Learned estimates of DFT results for materials that may not exist (not first-principles results)

film of face-centered cubic Ag (111) on hexagonal NiSb (10-10), fit 2 | ML-r2SCAN+rVV10 (remark: this method failed a lab check) | ideal work of separation (W_sep) 1.53 J/m²
film of cubic NaCl (110) on tetragonal Cu2ZnSnSe4 (100) | ML-r2SCAN+rVV10 (remark: this method failed a lab check) | ideal work of separation (W_sep) 0.24 J/m²
film of cubic AlP (100) on tetragonal PbTiO3 (100) | ML-r2SCAN+rVV10 (remark: this method failed a lab check) | ideal work of separation (W_sep) 1.89 J/m²
P-3m1 SiTe2(0001) on P-4m2 InGaAs2(100) [zincblende (110)], fit 2 | ML-r2SCAN+rVV10 (remark: this method failed a lab check) | ideal work of separation (W_sep) 0.28 J/m²
Im-3m Na(110) on P63/mmc CaAgSb(10-10) | ML-r2SCAN+rVV10 (remark: this method failed a lab check) | ideal work of separation (W_sep) 0.82 J/m²
film of TiO2 (112) [I4_1/amd] on rhombohedral Cs2O (10-14) | ML-r2SCAN+rVV10 (remark: this method failed a lab check) | ideal work of separation (W_sep) 0.71 J/m²
P42/mnm TaO2(100) on Pnnm FeP2(010) | ML-r2SCAN+rVV10 (remark: this method failed a lab check) | ideal work of separation (W_sep) 1.40 J/m²
film of α-Al (100) on trigonal SiO2 (10-11), fit 2 | ML-r2SCAN+rVV10 (remark: this method failed a lab check) | ideal work of separation (W_sep) 1.89 J/m²
film of rhombohedral Ga2O3 (01-12) on AlB2-type YSi2 (10-11) | ML-r2SCAN+rVV10 (remark: this method failed a lab check) | ideal work of separation (W_sep) 1.63 J/m²
film of cubic PdCu3 (110) on InSe (0001) [P-6m2] | ML-r2SCAN+rVV10 (remark: this method failed a lab check) | ideal work of separation (W_sep) 1.02 J/m²
film of orthorhombic AuSn4 (010) on cubic BeSe (100) | ML-r2SCAN+rVV10 (remark: this method failed a lab check) | ideal work of separation (W_sep) 0.57 J/m²
R-3m KLaO2(10-11) on Fd-3m Si(111), fit 4 | ML-r2SCAN+rVV10 (remark: this method failed a lab check) | ideal work of separation (W_sep) 1.49 J/m²